{"formula": "rubidium tetrafluoromanganate(II)", "sg": "I4/mmm", "xc": "ML-r2SCAN+U and HSE06", "static dielectric constant ε_0": 7.9}
{"formula": "Mn₂V₃RhO₁₂", "sg": "Amm2", "xc": "ML-r2SCAN+U and HSE06", "static dielectric constant ε_0": 13.4}
{"formula": "Pt₂SnS₆", "sg": "C2/m", "xc": "ML-r2SCAN and r2SCAN+rVV10", "static dielectric constant ε_0": 12.6}
{"formula": "Lu₄N₂S₃", "sg": "C2/m", "xc": "ML-DFT (r2SCAN)", "static dielectric constant ε_0": 14.3}